1. Cr2CuAl5 (P-4m2): ML-r²SCAN P-wave velocity V_P 7.0 km s⁻¹
2. KLaSiSe4 (P21): ML-r2SCAN+rVV10 P-wave velocity V_P 3.1 km s⁻¹
3. La5Sr2Bi (No. 140): ML-r²SCAN P-wave velocity V_P 2.8 km s⁻¹
4. ErCu3S3 (No. 148): ML-r2SCAN+rVV10 P-wave velocity V_P 4.7 km s⁻¹
5. TlTi2S2 (No. 139): ML-r²SCAN P-wave velocity V_P 4.3 km s⁻¹
6. Zr4NiIn (No. 97): ML-r²SCAN P-wave velocity V_P 4.4 km s⁻¹
7. Ba5Nb4O15 (No. 164): ML-r²SCAN P-wave velocity V_P 5.7 km s⁻¹
8. MnTeS4 (No. 10): ML-r2SCAN+rVV10 P-wave velocity V_P 4.0 km s⁻¹
9. Sc2MoC2 (No. 15): ML-r²SCAN P-wave velocity V_P 7.7 km s⁻¹
10. KCe(CO3)(PO4) (No. 4): ML-r²SCAN P-wave velocity V_P 4.9 km s⁻¹
11. Mn4CoGe (No. 20): ML-r²SCAN P-wave velocity V_P 5.0 km s⁻¹
12. NdNi3Sb2 (No. 191): ML-r²SCAN P-wave velocity V_P 4.5 km s⁻¹
13. YbNi2B3 (No. 191): ML-r²SCAN P-wave velocity V_P 6.5 km s⁻¹
14. Ce3KBr3 (I4132): ML-r2SCAN+rVV10 P-wave velocity V_P 3.0 km s⁻¹
15. LaPtAsF (P4/nmm): ML-r²SCAN P-wave velocity V_P 4.1 km s⁻¹
16. Sc5Mg4Cu (P4/mmm): ML-r²SCAN P-wave velocity V_P 5.7 km s⁻¹